# Approximate values from a learned model (not simulated directly)

face-centered cubic Al (100)/trigonal CaMg$_2$As$_2$ (10$\bar{1}$1); ML-r²SCAN+rVV10 with HSE06 band edges (remark: this method failed a lab check); Schottky barrier to the conduction band: 1.06 eV
Rb5IO6 [C2/m], (110) surface; ML-DFT (r2SCAN); IP: 2.72 eV
Zn (0001)/SiC (110) (zinc blende structure) interface; ML-r²SCAN+rVV10 with HSE06 band edges; Schottky barrier to the conduction band: 0.56 eV
HfAl$_3$V$_{28}$O$_{48}$ [R3c, rhombohedral]; ML-r²SCAN+U; formation energy per atom: -2.66 eV/atom